Machine-learning estimates, not calculations

Within ML-r2SCAN, the +2 state of S in interstitial configuration in tetragonal ZrO2 is found to have a kinetic barrier to long-range diffusion of 1.36 eV.

Interstitial B in bcc Nb was studied in surrogate r2SCAN, where its rate-limiting migration barrier equals 0.96 eV.

Within ML-r2SCAN, the Ni interstitial carrying total charge +3 in bixbyite In2O3 is found to have a migration energy of 1.07 eV.

The interstitial Cr atom in the +2 charge state in α-Al2O3 was studied in ML-r2SCAN, where its rate-limiting migration barrier equals 3.7 eV.

The 0 state of O-site C with an adjacent O vacancy in bixbyite Sc2O3 was studied in ML-r2SCAN, where its migration barrier equals 2.34 eV.

Mn migration by the interstitial mechanism in HfO2 (space group Pca21) (polar orthorhombic, charge +1) was studied in surrogate r2SCAN, where its migration barrier equals 2.38 eV.

Tantalum migration by the vacancy mechanism in GaN (space group P63mc) (wurtzite, on Ga's site, paired with a vacancy of Ga, charge -3) was studied in ML-r2SCAN, where its rate-limiting migration barrier equals 2.48 eV.

Interstitially diffusing H [-1] in ZnO (space group P63mc) (wurtzite) was studied in ML-estimated HSE06, where its migration barrier equals 1.03 eV.

Within ML-estimated r2SCAN, Si interstitial in charge state -2 in AlAs (space group F-43m) (zinc-blende) is found to have a diffusion barrier of 0.89 eV.

C migration by the interstitial mechanism in ZrSiO4 (space group I41/amd) (zircon-type, charge -2) was studied in surrogate r2SCAN, where its migration barrier equals 1.22 eV.

Within surrogate HSE06, vanadium diffusing interstitially in bulk 2H-WS2 (charge state +2) is found to have a migration barrier of 1.36 eV.

Ru_int [+1] in bulk 2H-MoS2 was studied in surrogate r2SCAN, where its migration enthalpy equals 1.19 eV.

Te on interstitial sites, q = +2 in La2O3 (hexagonal) was studied in ML-estimated HSE06, where its diffusion barrier equals 1.12 eV.

Within ML-predicted HSE06, the Pd interstitial [+1] in GeO2 (space group P3121) (α-quartz) is found to have a migration enthalpy of 0.4 eV.

Mobile interstitial Co, q = 0 in SiC (3C) was studied in estimated r2SCAN, where its energy barrier for diffusion (excluding formation) equals 1.81 eV.

Within ML-estimated r2SCAN, migration of interstitial Ru in BAs (space group F-43m) (zinc-blende, charge +2) is found to have a migration energy of 2.5 eV.

Within ML-predicted r2SCAN, Co(i)(+3) in ZnSe (space group F-43m) (zinc-blende) is found to have a hopping barrier for long-range diffusion of 0.97 eV.

Within surrogate HSE06, O_As with a neighbouring V_As in charge state 0 in zinc-blende GaAs is found to have a migration barrier of 2.53 eV.

Within ML-estimated r2SCAN, migration of interstitial Ti in GaSb (space group F-43m) (zinc-blende, charge +1) is found to have a hopping barrier for long-range diffusion of 1.34 eV.

Within ML-HSE06, S in interstitial configuration carrying total charge +2 in CdTe (space group F-43m) (zinc-blende) is found to have a rate-limiting migration barrier of 0.75 eV.

Mobile interstitial Ta carrying total charge +3 in AlN (space group P63mc) (wurtzite) was studied in ML-estimated HSE06, where its hopping barrier for long-range diffusion equals 1.72 eV.

Within ML-predicted HSE06, W in interstitial configuration in the +2 charge state in SnO2 (rutile) is found to have an activation energy for migration of 1.49 eV.

Within estimated r2SCAN, Ar migration by the interstitial mechanism in HfSiO4 (space group I41/amd) (zircon-type, charge -2) is found to have a diffusion barrier of 0.62 eV.

Within surrogate r2SCAN, In(i) in the +1 charge state in ZnTe (space group F-43m) (zinc-blende) is found to have an energy barrier for diffusion (excluding formation) of 1.06 eV.